Machine-learning estimates, not calculations

| compound | space group | system | method | remark | result |
|---|---|---|---|---|---|
| 4H-silicon carbide | - | nearest-neighbor Mg_Si–Crᵢ pair | surrogate HSE06 | - | E_b for neutral defects (positive if bound) 4.46 eV |
| rutile titanium dioxide | #136 | nearest-neighbor Zr_Ti–Oᵢ pair | surrogate HSE06 | shallow levels aren't counted | (+1/0) CTL above the VBM 0.67 eV |
| ordered Hf₀.₅Zr₀.₅O₂ | #7 | nearest-neighbor Mg_Zr–S_O pair, alloy in an ordered configuration | estimated HSE06 | - | E_b for Mg_Zr[-2] + S_O[0] -> (Mg_Zr-S_O)[-2] (positive if bound) 0.53 eV |
| gallium nitride | - | nearest-neighbor P_Ga–V_Ga pair | ML-HSE06 | shallow levels aren't counted | (+2/+1) CTL below the CBM 2.74 eV |
| cubic Sc2O3 | Ia-3 | Hf on Sc's site next to Na on Sc's site | ML-estimated HSE06 | shallow levels aren't counted | (+1/-1) CTL below the CBM 4.87 eV |
| 2H-tungsten diselenide | - | nearest-neighbor O_Se–S_Se pair | surrogate HSE06 | - | E_b for O_Se[0] + S_Se[0] -> (O_Se-S_Se)[0] (positive if bound) 0.03 eV |
| sinoite (disilicon dinitride oxide) | - | nearest-neighbor Ga_Si–Mg_Si pair | ML-estimated HSE06 | - | E_b for Ga_Si[-1] + Mg_Si[-2] -> (Ga_Si-Mg_Si)[-3] (positive if bound) -1.59 eV |
| zinc-blende SiGe | F-43m | S on Ge's site next to vanadium (V, which isn't a vacancy) on Ge's site, an ordered alloy | ML-estimated HSE06 | - | E_b for neutral defects (positive if bound) 1.4 eV |
| monoclinic zirconia | - | nearest-neighbor In_Zr–Cuᵢ pair | ML-estimated HSE06 | shallow levels aren't counted | (+1/0) CTL above the VBM 2.67 eV |
| zinc-blende InP | F-43m | As on In's site next to F on P's site | ML-predicted HSE06 | - | E_b for neutral defects (positive if bound) 1.53 eV |
| monoclinic HfO2 | P21/c | B on Hf's site next to interstitial Li | ML-HSE06 | - | E_b for E_F = E_v + E_g/2 (positive if bound) 1.53 eV |
| zircon (ZrSiO₄) | - | nearest-neighbor Lu_Si–Zr_O pair | ML-estimated HSE06 | - | E_b for Lu_Si[0] + Zr_O[+6] -> (Lu_Si-Zr_O)[+6] (positive if bound) 3.26 eV |